* NbNi$_{3}$ on GaN(000-1): ML-r2SCAN with HSE06 band edges (remark: this method failed a lab check) p-SBH 2.09 eV
* CrB on AlGaAs$_{2}$(001): ML-r2SCAN with HSE06 band edges (remark: this method failed a lab check) p-SBH 0.81 eV
* YCu$_{5}$ on SiGe(001): ML-r2SCAN with HSE06 band edges (remark: this method failed a lab check) p-SBH 0.62 eV
* CuAl2 on α-Ga2O3(0001): ML-r2SCAN with HSE06 band edges (remark: this method failed a lab check) p-SBH 4.68 eV
* RhTe on AlN(000-1): ML-r2SCAN with HSE06 band edges (remark: this method failed a lab check) p-SBH 1.79 eV
* PdIn on diamond(001): ML-r2SCAN with HSE06 band edges (remark: this method failed a lab check) p-SBH 0.84 eV
* YRh2 on AlN(0001): ML-r2SCAN with HSE06 band edges (remark: this method failed a lab check) p-SBH 2.61 eV
* La$_{2}$Ni$_{3}$ on c-BN(110): ML-r2SCAN with HSE06 band edges (remark: this method failed a lab check) p-SBH 3.39 eV